* orthorhombic Ba3Y10Ga8Ni2Pd8 [Cmcm, No. 63]: ML-r2SCAN absorptive part of the interband relative permittivity at 0.75 eV 39.9
* Th3PRh [Cm]: ML-r2SCAN absorptive part of the interband relative permittivity at 0.75 eV 72
* orthorhombic CaNi4Ga [Pma2, No. 28]: ML-r2SCAN absorptive part of the interband relative permittivity at 0.75 eV 62
* Pd4In3Ga [R3]: ML-r2SCAN absorptive part of the interband relative permittivity at 0.75 eV 31.5
* tetragonal Sr2CoZn4Si3 [P-4m2, No. 115]: ML-r2SCAN absorptive part of the interband relative permittivity at 0.75 eV 24.1
* cubic CaLaAgZn [F-43m, No. 216]: ML-r2SCAN absorptive part of the interband relative permittivity at 0.75 eV 45.0
* orthorhombic Pu7Zr21In3Ge9 [Cmmm, No. 65]: ML-r2SCAN absorptive part of the interband relative permittivity at 0.75 eV 44.9
* HfSiZn4 [F-43m]: ML-r2SCAN absorptive part of the interband relative permittivity at 0.75 eV 55